Estimated by a model fitted to DFT

Calculations on a complex of a cadmium atom occupying a hafnium lattice site and a sulfur atom occupying an oxygen lattice site in monoclinic HfO₂ (space group P2₁/c) with ML-hybrid DFT (HSE06) yield a complex binding energy (energy released on pairing) for Cd_Hf[2−] + S_O[0] -> (Cd_Hf-S_O)[2−] of 0.81 eV.

With surrogate hybrid DFT (HSE06), we obtain for Ba on Si's site next to a vacancy of N in Si2N2O (space group Cmc21) (remark: shallow levels aren't counted) a (1+/0) level relative to the valence band maximum of 1.72 eV.

Calculations on a complex of a magnesium atom occupying an yttrium lattice site and a native oxygen interstitial in cubic Y₂O₃ with surrogate hybrid DFT (HSE06) yield a complex binding energy (energy released on pairing) for Fermi level at the conduction band minimum of -0.43 eV.

Calculations on vacancy-assisted diffusion of substitutional chlorine on arsenic sites in zinc blende AlAs (singly negative) with ML-DFT (r2SCAN) yield a migration barrier of 2.77 eV.

With ML-estimated hybrid DFT (HSE06), we obtain for Fe on Al's site next to Zn on Al's site in wurtzite AlN (space group P63mc) a complex binding energy (energy released on pairing) for Fe_Al[1−] + Zn_Al[1−] -> (Fe_Al-Zn_Al)[2−] of -0.49 eV.

Calculations on a complex of a beryllium atom occupying a zirconium lattice site and a niobium atom occupying a zirconium lattice site in monoclinic ZrO₂ (space group P2₁/c) with estimated hybrid DFT (HSE06) (remark: shallow levels aren't counted) yield a (1+/1−) level relative to the valence band maximum of 1.23 eV.

Calculations on a complex of a rhenium atom occupying a zinc lattice site and a vacancy on the zinc sublattice in cubic ZnSe with ML-hybrid DFT (HSE06) (remark: shallow levels aren't counted) yield a (0/1−) level relative to the valence band maximum of 0.94 eV.

With surrogate hybrid DFT (HSE06), we obtain for a complex of a silver atom occupying a silicon lattice site and an aluminum atom occupying a silicon lattice site in 4H-SiC (space group P6₃mc) a complex binding energy (energy released on pairing) for Ag_Si[1+] + Al_Si[1−] -> (Ag_Si-Al_Si)[0] of 0.49 eV.

With surrogate DFT (r2SCAN), we obtain for strontium hopping between interstitial positions in corundum Al₂O₃ (doubly positive) a migration barrier of 3.02 eV.

Calculations on a complex of a lithium atom occupying a zinc lattice site and a silicon atom occupying an indium lattice site in InGaZnO₄ (space group P2/m) (an ordered alloy) with ML-hybrid DFT (HSE06) (remark: shallow levels aren't counted) yield a (1+/0) level relative to the valence band maximum of 0.46 eV.

Calculations on a complex of gold on a lattice site and the manganese interstitial in diamond-cubic Ge (space group Fd3̄m) with ML-predicted hybrid DFT (HSE06) yield a complex binding energy (energy released on pairing) for Au_Ge[1−] + Mnᵢ[1+] -> (Au_Ge-Mnᵢ)[0] of 1.44 eV.

With surrogate hybrid DFT (HSE06), we obtain for a complex of a fluorine atom occupying an oxygen lattice site and an antimony atom occupying a titanium lattice site in rutile (TiO₂) a complex binding energy (energy released on pairing) for Fermi level at the host's own trapped hole's level of -0.11 eV.

With surrogate hybrid DFT (HSE06), we obtain for a complex of a beryllium atom occupying a scandium lattice site and a vacancy on the scandium sublattice in cubic Sc₂O₃ (remark: shallow levels aren't counted) a (2−/4−) level relative to the valence band maximum of 2.28 eV.

With ML-hybrid DFT (HSE06), we obtain for a complex of a fluorine atom occupying an oxygen lattice site and a tantalum atom occupying a zirconium lattice site in HfZrO₄ (space group Pc) (an ordered alloy) a complex binding energy (energy released on pairing) for neutral pair from neutral constituents of 0.34 eV.

With estimated hybrid DFT (HSE06), we obtain for a complex of a native gallium interstitial and a native gallium interstitial in β-Ga₂O₃ (space group C2/m) a complex binding energy (energy released on pairing) for Gaᵢ[3+] + Gaᵢ[3+] -> (Gaᵢ-Gaᵢ)[6+] of -2.08 eV.

Calculations on a complex of oxygen on a lattice site and the lithium interstitial in C (space group Fd3̄m) with ML-estimated hybrid DFT (HSE06) yield a complex binding energy (energy released on pairing) for O_C[0] + Liᵢ[1+] -> (O_C-Liᵢ)[1+] of 2.09 eV.

Calculations on a complex of a sodium atom occupying a zinc lattice site and the manganese interstitial in zincite (ZnO) with ML-predicted hybrid DFT (HSE06) (remark: shallow levels aren't counted) yield a (3+/2+) level relative to the valence band maximum of 0.59 eV.

Calculations on interstitial Cu next to interstitial O in diamond cubic Si (space group Fd-3m) with surrogate hybrid DFT (HSE06) yield a complex binding energy (energy released on pairing) for Cuᵢ[1+] + Oᵢ[0] -> (Cuᵢ-Oᵢ)[1+] of 0.28 eV.

Calculations on a complex of a selenium atom occupying an oxygen lattice site and a vacancy on the oxygen sublattice in tetragonal SrTiO₃ with ML-hybrid DFT (HSE06) yield a complex binding energy (energy released on pairing) for Se_O[0] + V_O[2+] -> (Se_O-V_O)[2+] of 0.29 eV.

Calculations on N on P's site next to W on In's site in zinc-blende InP (space group F-43m) with estimated hybrid DFT (HSE06) yield a complex binding energy (energy released on pairing) for Fermi level in the middle of the gap of 0.4 eV.